Surrogate-model predictions for possibly hypothetical materials (not first-principles results)

[ML-DFT (r2SCAN)] Cu4InGe (F-43m): imaginary part of the interband dielectric function at 1.25 eV = 50.1
[ML-DFT (r2SCAN)] trigonal Mn4ZnIn2Ni3 (P3m1): negative of the ratio of the real to the imaginary part of the permittivity at 633 nm = 0.06
[ML-DFT (r2SCAN)] orthorhombic Ca2Cu4Zn5 (Immm): R at λ = 650 nm = 79.0 %
[ML-hybrid DFT (HSE06)] orthorhombic ZnTi2O6 (Pbcn): predicted band gap including spin-orbit coupling = 3.72 eV
[ML-DFT (r2SCAN)] VCoSn (F-43m), at 300 K: heat-capacity-weighted anharmonic linewidth (% of frequency) = 0.58
[ML-DFT (r2SCAN)] orthorhombic AuSi2 (Pbca): imaginary part of the interband dielectric function at 2 eV = 23.9
[ML-r²SCAN+rVV10 shifted to the HSE06 gap] orthorhombic Pb6O4(BiO3)(NO3) (Pmmn): static refractive index n(0) = 2.20
[ML-r²SCAN shifted to the HSE06 gap] monoclinic Cs3LaSc2S6 (C2/m): direct absorption edge (α = 10 μm⁻¹) = 3.58 eV
[ML-DFT (r2SCAN)] tetragonal BaY4In5 (P4/mmm): real part of the relative permittivity at 633 nm = -3.7
[ML-DFT (r2SCAN)] tetragonal ScCd2Sn (P4/mmm): Pugh's ductility index (B/G) = 1.73
[ML-DFT (r2SCAN)] SrCo2O4 (I41/a), at 300 K: 50% thermal conductivity accumulation frequency = 69.6 cm-1
[ML-DFT (r2SCAN)] Re5Al3 (P4/mmm): Curie–Weiss θ = 107 K